However they are worded, all statements below give machine-learned estimates of the named method's results, not calculations or measurements. Some random noise has been added.

Method: surrogate r2SCAN; property: film-substrate work of separation (including relaxation, with the impurity remaining on the surface where it is more stable); structure: GaN(10-10) (wurtzite structure) coated with CuZn(110), with 0.75 ML of Mn at the boundary (remark: not checked against measurements); value: 2.4 J/m2.
The table lists the surrogate r2SCAN relaxed work of separation for the Rh(001)/tetragonal zirconia-type HfO2(001) interface after the addition of 9.4e14 F atoms per square centimetre (remark: not checked against measurements) as 1.0 J/m².
We report the surrogate r2SCAN+rVV10 relaxed separation work (lower of the values for leaving the impurity on the film or on the substrate) for the Ag(111)/CoSi2(111) (fluorite structure) interface with N at an areal density of 3.5 nm^-2 (remark: this method has passed no lab check, and failed one on pairs that react) as 1.7 J/m2.
Estimated relaxed work of separation for Sn(100)/Ni2B(101) (CuAl2 structure) with N at an areal density of 7.5 nm^-2 between film and substrate (remark: this method has passed no lab check, and failed one on pairs that react) (surrogate r2SCAN+rVV10): 1.1 J/m².
Q: What is the surrogate r2SCAN+rVV10 relaxed separation work (lower of the values for leaving the impurity on the film or on the substrate) for the Bi(0001)/B-type pentoxide-type Nb2O5(111) interface with 2.00 ML of Zr (remark: this method failed a lab check: a work of adhesion's change between two substrates)? A: 2.2 J/m².
Modelling the Ru(0001)/O-ended PdCoO2(0001) (delafossite structure) interface after the addition of a sheet density of 6.3e14 Al atoms per cm² (remark: not checked against measurements) with surrogate r2SCAN, one finds that the work of separation is 2.5 J/m2.
